A fitted model's guesses for possibly hypothetical materials

At the ML-r2SCAN+rVV10 level, orthorhombic In4Se3(100) covered by cubic Co(110) (remark: this method failed a lab check) shows a work of separation of 2.09 J/m².

According to ML-r2SCAN+rVV10, tetragonal TiAlN2(110) [rock salt (100)] covered by trigonal SnS2(0001), coincidence cell 3 (remark: this method failed a lab check) has a work of separation of 1.27 J/m².

According to ML-r2SCAN+rVV10, cubic BN(110) covered by tetragonal Zr2Ni(110) (remark: this method failed a lab check) has a work of separation of 2.57 J/m².

At the ML-r2SCAN+rVV10 level, Pnnm Pd2B(110) on R-3 NaBiO3(0001) (remark: this method failed a lab check) shows a work of separation of 1.65 J/m².